Q: What does ML-r²SCAN+rVV10 give for Co(0001) on HfSiO4(100) (zircon structure) (remark: this method failed a lab check)?
A: The work of separation W_sep is 1.0 J m⁻².

Q: What does ML-HSEsol give for Mg₂Zn₂TeSe₃ (P-4m2, tetragonal)?
A: The static dielectric constant is 8.

Task: estimate the ML-r²SCAN+rVV10 result for F-43m TiCoSb(110) on Pm-3m TbHg(110) (remark: this method failed a lab check).
Answer: work of separation W_sep 2.7 J m⁻²

Task: estimate the ML model of the study of adsorption in HSE06+D4 (starting from r²SCAN's structures) result for a (110)-oriented surface of TlTiTaO₆ (P4₂nm, tetragonal).
Answer: HSE06-D4 adsorption energy of CO -0.9 eV

Task: estimate the ML-r2SCAN result for La₂AtBr₅ (Pm, monoclinic).
Answer: optical dielectric constant 4.4

Q: What does ML-r2SCAN give for RaNaSrLiGe₅O₁₃ (P-1, triclinic)?
A: The estimated band gap is 4.0 eV.

Task: estimate the ML-r²SCAN with HSE06 band edges result for a ScAl₃ contact on AlGaAs₂(110) (remark: this method failed a lab check).
Answer: n-SBH 0.7 eV

Q: What does ML-HSE06 give for LiHfIrSi (F-43m, cubic)?
A: The estimated band gap is 2.2 eV.

Task: estimate the ML-PBEsol result for Sn₂GeOsS₄ (P1, triclinic).
Answer: E_form -0.4 eV/atom

Q: What does ML-r2SCAN give for a dilute Pd impurity in face-centered tetragonal indium metal?
A: The heat of solution with respect to the pure elemental solute is -0.5 eV.

Q: What does ML-r²SCAN+rVV10 give for ZnB₃As₃Se (R3m, rhombohedral)?
A: The effective mass of electrons is 0.3 m0.

Task: estimate the ML-r2SCAN result for a Zn₃W gate on a-ZrO₂ (remark: a learned potential made the glass).
Answer: unrelaxed W_sep 1.0 J m⁻²

Q: What does ML-HSE06 give for Hᵢ in LuNbO₄ (lutetium orthoniobate) (P2/c, monoclinic) (remark: further charges may be stable)?
A: The (0/-1) CTL above the VBM is 4.3 eV.

Task: estimate the ML-r²SCAN+rVV10 result for non-crystalline Ta₀.₉₄Al₀.₀₆OxNy (N/(N+O) = 0.24) (remark: a learned potential made the glass).
Answer: formation energy per atom -2.6 eV/atom

Q: What does ML-r2SCAN give for Gd₂Y₃Ga₅H₁₀O₁₀ (C2/c, monoclinic) (temperature: 300)?
A: The mean κ_lat at 300 K with no phonon–isotope scattering (r2SCAN phonon BTE) is 4 W/m-K.

Q: What does ML-r²SCAN+rVV10 with HSE06 band edges give for Ga(Ge) in GeS (germanium(II) sulfide) (Pnma, orthorhombic) (in the growth regime where the defect forms most readily) (remark: further charges may be stable)?
A: The formation energy (EF = Eg/2) is 0.9 eV.

Task: estimate the ML-r2SCAN result for the (001) surface of Nb2MnSi2 (C2/m).
Answer: adsorption energy of OH calculated with the r²SCAN functional -1.4 eV

Q: What does ML-r²SCAN+rVV10 give for monolayer antimonene in contact with CuZn(110)?
A: The unrelaxed work of adhesion is 0.9 J m⁻².

Task: estimate the ML-r²SCAN with HSE06 band edges result for N(Sb) in Mg₂CdSb₂ (Ibca, orthorhombic) (in the growth regime where the defect forms most readily) (remark: further charges may be stable).
Answer: formation energy (EF = Eg/2) 2.0 eV

Q: What does ML-r2SCAN give for a (10-12)-oriented surface of LiScCu₄ (P6₃mc, hexagonal)?
A: The surface energy σ is 1.5 J m⁻².

Task: estimate the ML-r2SCAN result for TaVPd4 (F-43m).
Answer: plasma energy ħω_p 2.9 eV

Task: estimate the ML-HSE06+D3 result for NaW2O4F5 (C2/c).
Answer: E_form -2.5 eV/atom

Q: What does ML-r2SCAN give for Cd3Tl on amorphous Al2O3 (remark: a learned potential made the glass)?
A: The unrelaxed W_sep is 0.4 J m⁻².

Q: What does ML-HSE06+SOC give for InₓGa₁₋ₓSb (x = 0.25)/InₓAl₁₋ₓSb (x = 0.1875) (substrate: MgSe₀.₅₆₂₅Te₀.₄₃₇₅(110)) (remark: this method failed a lab check)?
A: The conduction band discontinuity ΔEc (positive if higher in In₀.₁₈₇₅Al₀.₈₁₂₅Sb) is 0.5 eV.

Q: What does ML-r²SCAN+rVV10 with HSE06 band edges give for monolayer MoSi₂N₄ in contact with RhTe₂ (remark: this method failed a lab check)?
A: The n-SBH is 1.4 eV.

Q: What does ML-r2SCAN give for a (01-11)-oriented surface of CdAg₂S₂ (P-3m1, trigonal)?
A: The ionization energy is 5.2 eV.

Q: What does ML-r²SCAN+rVV10 give for non-crystalline Ge₄₆Se₃₆Te₁₈ (remark: a learned potential made the glass)?
A: The E is 27 GPa.

Q: What does ML-r2SCAN give for Mg₂Zr₂Al₄Cu₃Ni (R-3m, rhombohedral)?
A: The G-modulus is 70 GPa.

Q: What does ML-r2SCAN give for a Tl₃Ti gate on a-HfO₂ (remark: a learned potential made the glass)?
A: The unrelaxed W_sep is 1.0 J m⁻².

Task: estimate the ML-r²SCAN+rVV10 result for amorphous Mo47Si39Sr14 oxide (remark: a learned potential made the glass).
Answer: E 46 GPa

Task: estimate the ML-r2SCAN result for Mg₃Al₈Si₃P₁₄ (Pm, monoclinic).
Answer: hole mass 0.9 m0

Task: estimate the ML-r²SCAN+rVV10 with HSE06 band edges result for Ge(Sb) in Ag₃SbS₄ (Pmn2₁, orthorhombic) (remark: further charges may be stable).
Answer: (0/-1) CTL above the VBM 0.1 eV